the interface of In0.5625Ga0.4375Sb with In0.625Al0.375Sb, pseudomorphic on AlSb(001) was studied in ML-HSE06 with spin–orbit coupling (remark: this method failed a lab check), where its E_c(In0.625Al0.375Sb) - E_c(In0.5625Ga0.4375Sb) equals 0.44 eV.

Within ML-HSE06 with spin–orbit coupling, the interface of Al0.6875Ga0.3125N with ZnO, pseudomorphic on ZnO(10−10) (remark: this method failed a lab check) is found to have an E_c(ZnO) - E_c(Al0.6875Ga0.3125N) of -0.99 eV.